A fitted model's guesses for known or invented materials (not simulated directly):

ML-r²SCAN run on GaSiS [#14] finished: vibrational Helmholtz free energy at 50 K = 46.2 meV/atom
ML-r²SCAN run on Ca2Ni3PdP4 [#115] finished: elastic tensor component C66 = 39.8 GPa
ML-r2SCAN+rVV10 and r2SCAN run on Zn3SeS2 [#156] finished: Fröhlich polaron coupling constant for holes = 0.97
ML-r²SCAN run on LaPO4 [#88] finished: electron polaron mass = 14.0 m_e